Estimates for ideal, clean interfaces

| Formula | Method | Ideal work of separation (W<sub>sep</sub>) [J/m2] |
|---|---|---|
| Pm-3m LaPd3(111) on Pm-3m LaZn(111) | surrogate r2SCAN+rVV10 | 2.29 |
| Fm-3m Ac(100) on Fd-3m ScNi2(110) | surrogate r2SCAN+rVV10 | 2.78 |